Surrogate-model predictions

rutile TiO2 (P42/mnm), Ni on Ti's site next to interstitial O by surrogate hybrid DFT (HSE06) (remark: shallow levels aren't counted) → donor ionization energy (+1/0) 2.61 eV
aluminum nitride (AlN), hafnium-arsenic pair (Hf_Al–As_Al) by estimated hybrid DFT (HSE06) (remark: shallow levels aren't counted) → transition level (+1/-1) below Ec 1.29 eV
monoclinic ordered Hf0.5Zr0.5O2 (#7), lithium-cadmium pair (Li_i–Cd_Zr), ordered arrangement of the alloy atoms by estimated hybrid DFT (HSE06) (remark: shallow levels aren't counted) → double donor level (+2/+1) below Ec 5.19 eV
β-gallia (#12), nitrogen-lanthanum pair (N_i–La_Ga) by ML-estimated hybrid DFT (HSE06) (remark: shallow levels aren't counted) → double donor level (+2/+1) below Ec 2.91 eV
sapphire (aluminium oxide), sodium-germanium pair (Na_i–Ge_Al) by estimated hybrid DFT (HSE06) (remark: shallow levels aren't counted) → transition level (0/-2) below Ec 0.98 eV
zinc-blende boron nitride, boron-tin pair (B_i–Sn_B) by estimated hybrid DFT (HSE06) (remark: shallow levels aren't counted) → acceptor level (0/-1) below Ec 1.07 eV
monoclinic HfO2 (P21/c), Li on Hf's site next to Zr on Hf's site by ML-estimated hybrid DFT (HSE06) (remark: shallow levels aren't counted) → transition level (-1/-3) below Ec 3.96 eV
4H-SiC (P63mc), Ga on C's site next to Ti on C's site by ML-hybrid DFT (HSE06) (remark: shallow levels aren't counted) → acceptor level (0/-1) below Ec 1.46 eV